Read every value below as a machine-learned estimate of what the stated method would give, not as a calculation or measurement. Some random noise has been added.

The estimated r2SCAN number for the segregation energy of the Zn_Si substitutional defect at the interface between Cr3Si and Si(001) (remark: an idealized interface) is -2.3 eV.
The estimated r2SCAN number for the interfacial segregation energy (energy at the preferred interface site, taking the semiconductor interior as zero) of the Zr interstitial at the plane of contact between Mg2La (relaxed from COD 2206344) and Si(111) (remark: an idealized interface) is -1.10 eV.
Note on an interstitial O atom at the interface between Au (fcc) and Si(111) (remark: an idealized interface): segregation energy (negative when the best interface site is more stable than a site inside the semiconductor) with estimated r2SCAN is about -0.41 eV.
The estimated r2SCAN result for the relaxed work of separation (cost per unit area of detaching the film, with the impurity on the more favourable face) of Mo(110) on tetragonal zirconia-type ZrO2(101) with O impurities at 2.9e14 cm⁻² between them (remark: not checked against measurements) is 1.47 J/m².
With the estimated r2SCAN functional, the bulk-to-interface transfer energy (dopant energy at the best interface site minus that in the semiconductor) for the P_Si substitutional defect at the plane of contact between amorphous Sc0.8Y0.2O1.5 and Si(001) (remark: an idealized interface; a learned potential made the glass) works out to -0.6 eV.
Q: What is the estimated r2SCAN segregation energy for substitutional Se at the interface between Pt2Ge and Si(111) (remark: an idealized interface)? A: -1.41 eV.
For a system consisting of the first-neighbour pair formed by the Cu_i defect and an interstitial Li atom in 3C-SiC (remark: all defects neutral), the estimated HSE06 defect-defect binding energy is 1.0 eV.
As for the Cu(111)/β-gallia-type Ga2O3(010) interface with S at an areal density of 8.0 nm^-2 (remark: this method failed a lab check: a work of adhesion's change between two substrates), the relaxed separation work (lower of the values for leaving the impurity on the film or on the substrate) with estimated r2SCAN+rVV10 comes out at about 0.5 J/m2.
Next is Ag(111) deposited over 4.0e14 atoms/cm² of C on fluorite-type NiSi2(111) (remark: not checked against measurements), where estimated r2SCAN puts the relaxed separation work (lower of the values for leaving the impurity on the film or on the substrate) at 1.2 J/m².
Checked the estimated HSE06 pair stabilization energy (energy saved by combining two neutral defects into a neutral complex) for one Al atom in an interstitial position as a nearest neighbour of Ni on the Ge sublattice in SiGe, ordered as zinc blende (the real alloy is random) and got about 2.2 eV.
At the estimated r2SCAN level, the segregation energy (negative when the best interface site is more stable than a site inside the semiconductor) for an extra Na atom between lattice sites where Pt2Ge (Fe2P type) meets Ge(001) (remark: an idealized interface) is -1.2 eV.
As for Mg on the Si sublattice at the buried interface of Nb (bcc)-covered SiGe(001) (remark: an idealized interface), the interface segregation energy (referenced to the dopant inside the semiconductor, negative if the best interface site attracts it) with estimated r2SCAN comes out at -2.02 eV.
With exchange and correlation described by estimated r2SCAN, the dopant segregation energy (best interface site relative to the semiconductor interior, negative if the interface is preferred) for the ErSi (CrB type)/Si(110) interface with Mg substituting for Si (remark: an idealized interface) is -2.1 eV.
The table lists the estimated HSE06 pair binding energy (neutral charge states, negative if unbound) for a single P atom replacing O paired with a single Y atom replacing Ge at nearest-neighbour distance in quartz-type GeO2 as 3.0 eV.
